Calculated results with some random noise added

* beta-Si3N4 (space group P63/m), Hf on Si's site next to Mg on Si's site: approximate HSE06 charge-conserving binding energy for Hf_Si(0) + Mg_Si(0) → Hf_Si–Mg_Si(0) 0.53 eV
* sinoite (Si2N2O), substitutional B on the Si sublattice beside B replacing a Si atom: approximate HSE06 (remark: the host may rearrange around B_Si–B_Si(0)) neutral-state association energy 1.34 eV
* monoclinic HfO2, complex of C substituting for O and Mg at a Hf site: approximate HSE06 binding energy with pair and constituents neutral 5.56 eV
* β-Ga2O3 (space group C2/m), complex of Mg on the Ga site and Zn substituting for Ga: approximate HSE06 (remark: the host may rearrange around Mg_Ga–Zn_Ga(+1)) association energy for Mg_Ga(0) + Zn_Ga(+1) → Mg_Ga–Zn_Ga(+1) -0.03 eV
* θ-Al2O3, single O vacancy adjacent to Mg on the Al sublattice: approximate HSE06 binding energy associated with Mg_Al(-1) + v_O(+2) → Mg_Al–v_O(+1) 0.62 eV
* cubic GaSb, Si_Sb-Zn_Ga complex: approximate HSE06 complex binding energy for total charge -2 -0.44 eV
* wurtzite GaN, Mn replacing a Ga atom next to S at a N site: approximate HSE06 binding energy (Fermi level at mid-gap) 0.77 eV
* alpha-quartz SiO2 (space group P3221), complex of a Mg atom occupying a Si site and an extra, interstitial K atom: approximate HSE06 (remark: the host may rearrange around Mg_Si–K_i(+1); Mg_Si–K_i(+1) may not be converged; the host may rearrange around Mg_Si(+1); a lower state of Mg_Si(+1) may be missing) binding energy at E_F = the valence band's top 0.82 eV